Machine-learning estimates, not calculations

wurtzite GaN, nearest-neighbour pair of a single Se atom replacing N and a single S atom replacing N by ML-predicted HSE06 => binding energy (positive if they attract) (between neutral defects) -0.46 eV
tetragonal SrTiO3, germanium substituting for titanium next to substitutional hafnium on the titanium sublattice by ML-predicted HSE06 => neutral complex dissociation energy -0.14 eV
ferroelectric orthorhombic hafnium(IV) oxide, vanadium interstitial defect neighboring a vacancy on the hafnium sublattice by estimated DFT-HSE06 => pair binding energy ((V_Hf-vanadium_i)[+] formed from V_Hf[2-] + vanadium_i[3+], positive means attraction) 4.13 eV
corundum (Al2O3), Cl_O-Sn_Al pair by ML-estimated HSE06 => binding energy associated with Cl_O(+1) + Sn_Al(+1) → Cl_O–Sn_Al(+2) -0.41 eV